ML-r2SCAN with HSE06 band edges gives a Pb substitutional on Tl (Pb$_{Tl}$) in orthorhombic TlNO$_3$ (thallium(I) nitrate) in #62 (at the allowed chemical potentials that minimize its formation energy) (remark: further charges may be stable) a formation energy with Fermi level in mid gap of 0.5 eV. ML-r2SCAN with HSE06 band edges predicts that an Al substitutional on Zn (Al$_{Zn}$) in tetragonal ZnNi$_2$GeS$_4$ in #121 (at the allowed chemical potentials that minimize its formation energy) (remark: further charges may be stable) has a formation energy with Fermi level in mid gap of 0.5 eV. ML-r2SCAN with HSE06 band edges predicts that a Sc substitutional on Ca (Sc$_{Ca}$) in trigonal CaAs$_2$O$_6$ in #162 (at the allowed chemical potentials that minimize its formation energy) (remark: further charges may be stable) has a formation energy with Fermi level in mid gap of 0.3 eV. ML-r2SCAN with HSE06 band edges predicts that a vanadium substitutional on Ge in monoclinic Cu$_2$GeS$_3$ (copper germanium sulfide) in #9 (at the allowed chemical potentials that minimize its formation energy) (remark: further charges may be stable) has a formation energy with Fermi level in mid gap of 0.9 eV. ML-r2SCAN with HSE06 band edges predicts that a Na-on-B antisite defect (Na$_{B}$) in tetragonal TiNaBO$_4$ in #82 (at the allowed chemical potentials that minimize its formation energy) (remark: further charges may be stable) has a formation energy with Fermi level in mid gap of 3.1 eV. ML-r2SCAN with HSE06 band edges predicts that Sn vacancy in SrSnS3 in Pnma (in the growth that favours it most) (remark: further charges may be stable) has a formation energy with Fermi level in mid gap of 1.8 eV. ML-r2SCAN with HSE06 band edges gives a Sc substitutional on Mg (Sc$_{Mg}$) in majindeite (Mo$_3$Mg$_2$O$_8$) (at the allowed chemical potentials that minimize its formation energy) (remark: further charges may be stable) a formation energy with Fermi level in mid gap of -0.1 eV. ML-r2SCAN+rVV10 with HSE06 band edges predicts that a vacant Ce site (Va$_{Ce}$) in orthorhombic NiCeKS$_3$ in #63 (at the allowed chemical potentials that minimize its formation energy) (remark: further charges may be stable) has a formation energy with Fermi level in mid gap of 1.9 eV. ML-r2SCAN with HSE06 band edges gives an O substitutional on S (O$_{S}$) in rhombohedral Bi$_2$SeS$_2$ in #166 (at the allowed chemical potentials that minimize its formation energy) (remark: further charges may be stable) a formation energy with Fermi level in mid gap of 0.6 eV. an ML model of the study of a defect (r2SCAN, against HSE06's band edges) gives the H interstitial (H$_{i}$) in kesterite copper magnesium tin selenide (remark: further charges may be stable) a defect's formation energy in mid-gap, under the growth that favours it of 1.4 eV. ML-r2SCAN+rVV10 with HSE06 band edges predicts that the H interstitial (H$_{i}$) in monoclinic SrGeS$_2$ in #3 (at the allowed chemical potentials that minimize its formation energy) (remark: further charges may be stable) has a formation energy with Fermi level in mid gap of 1.4 eV. ML-r2SCAN with HSE06 band edges predicts that a B substitutional on As (B$_{As}$) in rhombohedral Ga$_4$CdAs$_4$S in #160 (at the allowed chemical potentials that minimize its formation energy) (remark: further charges may be stable) has a formation energy with Fermi level in mid gap of 1.9 eV. an ML model of the study of a defect (r2SCAN, against HSE06's band edges) gives a Pd substitutional on Hf (Pd$_{Hf}$) in orthorhombic Hf$_3$O$_3$N$_2$ in #63 (remark: further charges may be stable) a defect's formation energy in mid-gap, under the growth that favours it of 4.6 eV. ML-r2SCAN with HSE06 band edges gives a N-on-Y antisite defect (N$_{Y}$) in monoclinic Y$_3$GaN$_4$ in #6 (at the allowed chemical potentials that minimize its formation energy) (remark: further charges may be stable) a formation energy with Fermi level in mid gap of 6.1 eV. ML-r2SCAN with HSE06 band edges gives interstitial H in BeTe in P63mc (in the growth that favours it most) (remark: further charges may be stable) a formation energy with Fermi level in mid gap of 1.6 eV. ML-r2SCAN with HSE06 band edges gives a Rh substitutional on Ga (Rh$_{Ga}$) in hexagonal GaAs (gallium arsenide) in #186 (at the allowed chemical potentials that minimize its formation energy) (remark: further charges may be stable) a formation energy with Fermi level in mid gap of 2.1 eV. ML-r2SCAN with HSE06 band edges predicts that a vacant Y site (Va$_{Y}$) in monoclinic Y$_8$Ra$_6$Ba$_2$O$_{19}$ in #8 (at the allowed chemical potentials that minimize its formation energy) (remark: further charges may be stable) has a formation energy with Fermi level in mid gap of 0.4 eV. an ML model of the study of a defect (r2SCAN+rVV10, against HSE06's band edges) gives a S substitutional on N (S$_{N}$) in orthorhombic CdSiN$_2$ in #33 (remark: further charges may be stable) a defect's formation energy in mid-gap, under the growth that favours it of 2.0 eV. ML-r2SCAN with HSE06 band edges gives a Dy substitutional on Cd (Dy$_{Cd}$) in monoclinic Cd$_2$ZnSe$_2$S in #6 (at the allowed chemical potentials that minimize its formation energy) (remark: further charges may be stable) a formation energy with Fermi level in mid gap of 0.6 eV. ML-r2SCAN with HSE06 band edges gives a La substitutional on Sr (La$_{Sr}$) in monoclinic Bi$_2$Sr$_2$O$_2$Se$_3$ in #12 (at the allowed chemical potentials that minimize its formation energy) (remark: further charges may be stable) a formation energy with Fermi level in mid gap of 0.2 eV. ML-r2SCAN with HSE06 band edges predicts that a Ti substitutional on Nb (Ti$_{Nb}$) in columbite magnesium niobate (at the allowed chemical potentials that minimize its formation energy) (remark: further charges may be stable) has a formation energy with Fermi level in mid gap of -0.1 eV. ML-r2SCAN with HSE06 band edges predicts that a Be substitutional on B (Be$_{B}$) in tetragonal CaSr$_2$BN$_3$ in #123 (at the allowed chemical potentials that minimize its formation energy) (remark: further charges may be stable) has a formation energy with Fermi level in mid gap of -0.1 eV. an ML model of the study of a defect (r2SCAN, against HSE06's band edges) predicts that the H interstitial (H$_{i}$) in wurtz-stannite MgCu$_2$SiS$_4$ (remark: further charges may be stable) has a defect's formation energy in mid-gap, under the growth that favours it of 1.9 eV. an ML model of the study of a defect (r2SCAN, against HSE06's band edges) gives interstitial Ag in OsTe2 in Pnnm (remark: further charges may be stable) a defect's formation energy in mid-gap, under the growth that favours it of 2.7 eV.